Output of a DFT surrogate for real and hypothetical materials:

With ML-DFT (r2SCAN), we obtain for Zr4ScSi7 in Fd-3m a bulk modulus of 128 GPa. Calculations on orthorhombic CsCuHfS3 in Cmcm with ML-DFT (r2SCAN) yield a bulk modulus of 44.3 GPa. With ML-r²SCAN+rVV10, we obtain for monoclinic Rb2Sr5Mg2Sn4Te12 in P2/m a bulk modulus of 35.1 GPa. With ML-DFT (r2SCAN), we obtain for orthorhombic Sc6HfIn5 in Immm a bulk modulus of 75 GPa. With ML-DFT (r2SCAN), we obtain for tetragonal Sc2CdMn in P4/mmm a bulk modulus of 64 GPa. With ML-r²SCAN+rVV10, we obtain for monoclinic CdB3P2H5N6 in Cm a bulk modulus of 45.3 GPa. With ML-DFT (r2SCAN), we obtain for orthorhombic TiGa3Si2 in Pmmn a bulk modulus of 104 GPa. With ML-DFT (r2SCAN), we obtain for orthorhombic Co2ZrB in Cmcm a bulk modulus of 203 GPa. Calculations on MnFeCo2Ge4 in P21 with ML-DFT (r2SCAN) yield a bulk modulus of 126 GPa. Calculations on tetragonal Zn4CdSe5 in I-4m2 with ML-DFT (r2SCAN) yield a bulk modulus of 61 GPa. Calculations on monoclinic C14H16CdP2O6S in C2/c with ML-r²SCAN+rVV10 yield a bulk modulus of 17.9 GPa. Calculations on orthorhombic SrMgF4 (strontium magnesium fluoride) in Cmcm with ML-DFT (r2SCAN) yield a bulk modulus of 67 GPa.